# Values estimated by a neural network for real and hypothetical materials (not calculations)

ZnSnF6(11-20) on a cubic BN(110) substrate was studied in ML-r²SCAN+rVV10 (remark: this method failed a lab check), where its work of separation equals 0.94 J/m².

Within ML-r²SCAN+rVV10, Ni(110) on a GaSb(111)A substrate (remark: this method failed a lab check) is found to have a work of separation of 3.05 J/m².

Cu3Sn(100) on a SiO2(101) (P4_12_12) substrate was studied in ML-r²SCAN+rVV10 (remark: this method failed a lab check), where its work of separation equals 1.71 J/m².

CoB(110) on a MgPdF6(01-12) substrate was studied in ML-r²SCAN+rVV10 (remark: this method failed a lab check), where its work of separation equals 2.49 J/m².

Bi2MgO6(110) on a tetragonal MoO2(100) substrate was studied in ML-r²SCAN+rVV10 (remark: this method failed a lab check), where its work of separation equals 2.44 J/m².

Sb2Te3(0001) on an InGaP2(112) [zincblende (110)] substrate was studied in ML-r²SCAN+rVV10 (remark: this method failed a lab check), where its work of separation equals 0.32 J/m².

I4/mmm TaNi2(110) on F-43m ZnSe(110) was studied in ML-r²SCAN+rVV10 (remark: this method failed a lab check), where its work of separation equals 1.85 J/m².

CaNb2O4(100) on a LaVO4(011) substrate was studied in ML-r²SCAN+rVV10 (remark: this method failed a lab check), where its work of separation equals 1.16 J/m².

Within ML-r²SCAN+rVV10, Ru5Si3(010) on a MgTe(10-10) substrate (remark: this method failed a lab check) is found to have a work of separation of 1.45 J/m².

Within ML-r²SCAN+rVV10, SrTiO3(110) on a LaRu2(100) substrate (remark: this method failed a lab check) is found to have a work of separation of 1.90 J/m².

Within ML-r²SCAN+rVV10, SrCaGe(001) on a BiOF(001) substrate, fit 2 (remark: this method failed a lab check) is found to have a work of separation of 1.00 J/m².

ThNi2(10-11) on a La2Hf2O7(110) substrate was studied in ML-r²SCAN+rVV10 (remark: this method failed a lab check), where its work of separation equals 1.20 J/m².

Within ML-r²SCAN+rVV10, BAs(110) on a SnO2(110) substrate, fit 3 (remark: this method failed a lab check) is found to have a work of separation of 1.53 J/m².

LuMg(100) on a SrMg2N2(0001) substrate was studied in ML-r²SCAN+rVV10 (remark: this method failed a lab check), where its work of separation equals 1.65 J/m².

Within ML-r²SCAN+rVV10, Pt3Si(10-1) on a NiAl(110) substrate (remark: this method failed a lab check) is found to have a work of separation of 3.44 J/m².

ScPtSb(110) on a LaTaO4(100) substrate was studied in ML-r²SCAN+rVV10 (remark: this method failed a lab check), where its work of separation equals 1.15 J/m².

Within ML-r²SCAN+rVV10, As2O5(110) on a CaSeO4(100) (Cmcm) substrate (remark: this method failed a lab check) is found to have a work of separation of 0.62 J/m².

Co2Si(001) on a CrSi2(10-10) substrate was studied in ML-r²SCAN+rVV10 (remark: this method failed a lab check), where its work of separation equals 4.32 J/m².

Co2Si(101) on an Al(110) substrate was studied in ML-r²SCAN+rVV10 (remark: this method failed a lab check), where its work of separation equals 4.12 J/m².

BAs(111)B on a NiF2(100) substrate was studied in ML-r²SCAN+rVV10 (remark: this method failed a lab check), where its work of separation equals 1.10 J/m².

Cu2ZnGeS4(110) on a CuAlSe2(101) substrate, fit 3 was studied in ML-r²SCAN+rVV10 (remark: this method failed a lab check), where its work of separation equals 0.74 J/m².

Within ML-r²SCAN+rVV10, RbIO3(11-20) on a PtO2(110) substrate (remark: this method failed a lab check) is found to have a work of separation of 1.09 J/m².

RbF(100) on an AlInP2(100) [zincblende (110)] substrate was studied in ML-r²SCAN+rVV10 (remark: this method failed a lab check), where its work of separation equals 0.45 J/m².

MgNb2O6(100) on a BaMoO3(111) substrate was studied in ML-r²SCAN+rVV10 (remark: this method failed a lab check), where its work of separation equals 2.79 J/m².